Surrogate-model predictions

crystal  symmetry  system  functional  result
θ-Al<sub>2</sub>O<sub>3</sub>  C2/m  C in an interstitial position adjacent to Ga at the Al position  ML-estimated HSE06  E<sub>b</sub> (Ga<sub>Al</sub>[0] + C<sub>i</sub>[−] -> (Ga<sub>Al</sub>–C<sub>i</sub>)[−], isolated defects minus complex) 0.16 eV
zinc-blende GaP  F-43m  Lu on Ga's site next to a vacancy of Ga  ML-predicted HSE06  E<sub>b</sub> (neutral defects, isolated defects minus complex) 0.36 eV
4H-SiC  -  K in an interstitial position adjacent to Mg at the Si position  ML-HSE06  E<sub>b</sub> (neutral defects, isolated defects minus complex) 3.46 eV
AlN (aluminum nitride)  -  Zr at the Al position adjacent to W at the Al position  ML-predicted HSE06  E<sub>b</sub> (Fermi energy at the conduction band edge, isolated defects minus complex) 1.15 eV
m-ZrO<sub>2</sub>  -  Nb at the Zr position adjacent to As at the Zr position  ML-HSE06  E<sub>b</sub> (As<sub>Zr</sub>[3−] + Nb<sub>Zr</sub>[−] -> (As<sub>Zr</sub>–Nb<sub>Zr</sub>)[4−], isolated defects minus complex) -0.25 eV
monoclinic InGaZnO<sub>4</sub> (indium gallium zinc oxide)  P2/m  O self-interstitial adjacent to P at the Zn position, ordered alloy structure  ML-estimated HSE06  E<sub>b</sub> (Fermi energy at mid-gap, isolated defects minus complex) 0.68 eV
monoclinic ordered Hf<sub>0.5</sub>Zr<sub>0.5</sub>O<sub>2</sub>  Pc  W at the Hf position adjacent to Ti at the Zr position, ordered alloy structure  surrogate HSE06  E<sub>b</sub> (Ti<sub>Zr</sub>[−] + W<sub>Hf</sub>[3−] -> (Ti<sub>Zr</sub>–W<sub>Hf</sub>)[4−], isolated defects minus complex) -0.12 eV
GaN (gallium nitride)  -  Hf at the Ga position adjacent to Hf at the Ga position  ML-HSE06  E<sub>b</sub> (Hf<sub>Ga</sub>[+] + Hf<sub>Ga</sub>[+] -> (Hf<sub>Ga</sub>–Hf<sub>Ga</sub>)[2+], isolated defects minus complex) -0.37 eV
Si  -  Mn in an interstitial position adjacent to Fe in an interstitial position  estimated HSE06  E<sub>b</sub> (Fe<sub>i</sub>[0] + Mn<sub>i</sub>[+] -> (Fe<sub>i</sub>–Mn<sub>i</sub>)[+], isolated defects minus complex) 0.63 eV
HfO2  Pca21  C on O's site next to Li on Hf's site  estimated HSE06  E<sub>b</sub> (C<sub>O</sub>[3+] + Li<sub>Hf</sub>[3−] -> (C<sub>O</sub>–Li<sub>Hf</sub>)[0], isolated defects minus complex) 3.44 eV
α-quartz SiO<sub>2</sub>  P3<sub>2</sub>21  Cu in an interstitial position adjacent to Cu in an interstitial position  estimated HSE06  E<sub>b</sub> (Cu<sub>i</sub>[−] + Cu<sub>i</sub>[+] -> (Cu<sub>i</sub>–Cu<sub>i</sub>)[0], isolated defects minus complex) 2.58 eV
GaSb (gallium antimonide)  -  Ni in an interstitial position adjacent to Na at the Ga position  surrogate HSE06  E<sub>b</sub> (Fermi energy at mid-gap, isolated defects minus complex) 0.24 eV
2H-WSe<sub>2</sub>  P6<sub>3</sub>/mmc  C at the Se position adjacent to C at the Se position  ML-estimated HSE06  E<sub>b</sub> (C<sub>Se</sub>[−] + C<sub>Se</sub>[0] -> (C<sub>Se</sub>–C<sub>Se</sub>)[−], isolated defects minus complex) 0.7 eV
InP (indium phosphide)  -  K in an interstitial position adjacent to C at the P position  ML-estimated HSE06  E<sub>b</sub> (Fermi energy at the conduction band edge, isolated defects minus complex) 0.41 eV
alpha-quartz GeO<sub>2</sub>  P3<sub>1</sub>21  Na at the Ge position adjacent to Br at the O position  estimated HSE06  E<sub>b</sub> (Br<sub>O</sub>[+] + Na<sub>Ge</sub>[2−] -> (Br<sub>O</sub>–Na<sub>Ge</sub>)[−], isolated defects minus complex) 2.9 eV
Ge  -  substitutional Sn adjacent to substitutional Si  ML-estimated HSE06  E<sub>b</sub> (Si<sub>Ge</sub>[0] + Sn<sub>Ge</sub>[0] -> (Si<sub>Ge</sub>–Sn<sub>Ge</sub>)[0], isolated defects minus complex) 0.01 eV
CdTe (cadmium telluride)  -  Ge at the Cd position adjacent to C at the Te position  estimated HSE06  E<sub>b</sub> (C<sub>Te</sub>[2−] + Ge<sub>Cd</sub>[2+] -> (C<sub>Te</sub>–Ge<sub>Cd</sub>)[0], isolated defects minus complex) 1.54 eV
GaAs (gallium arsenide)  -  Ti at the Ga position adjacent to S at the As position  ML-HSE06  E<sub>b</sub> (S<sub>As</sub>[+] + Ti<sub>Ga</sub>[+] -> (S<sub>As</sub>–Ti<sub>Ga</sub>)[2+], isolated defects minus complex) -0.37 eV
c-In<sub>2</sub>O<sub>3</sub>  -  F in an interstitial position adjacent to Br at the O position  ML-estimated HSE06  E<sub>b</sub> (neutral defects, isolated defects minus complex) 2.3 eV
rutile SnO<sub>2</sub>  -  N at the O position adjacent to Cl at the O position  ML-predicted HSE06  E<sub>b</sub> (Cl<sub>O</sub>[+] + N<sub>O</sub>[0] -> (Cl<sub>O</sub>–N<sub>O</sub>)[+], isolated defects minus complex) 0.13 eV
Cu2O  Pn-3m  Be on Cu's site next to Sn on Cu's site  estimated HSE06  E<sub>b</sub> (neutral defects, isolated defects minus complex) 0.7 eV
beta-Ga<sub>2</sub>O<sub>3</sub>  -  vanadium in an interstitial position adjacent to Cl in an interstitial position  ML-predicted HSE06  E<sub>b</sub> (Cl<sub>i</sub>[+] + vanadium<sub>i</sub>[2+] -> (Cl<sub>i</sub>–vanadium<sub>i</sub>)[3+], isolated defects minus complex) -0.25 eV
CuAu-I ordered In<sub>0.5</sub>Ga<sub>0.5</sub>As  P-4m2  Sr at the Ga position adjacent to Re at the Ga position, ordered alloy structure  ML-predicted HSE06  E<sub>b</sub> (Fermi energy at the conduction band edge, isolated defects minus complex) 0.16 eV
cubic Y<sub>2</sub>O<sub>3</sub>  -  F in an interstitial position adjacent to S at the O position  estimated HSE06  E<sub>b</sub> (neutral defects, isolated defects minus complex) 1.33 eV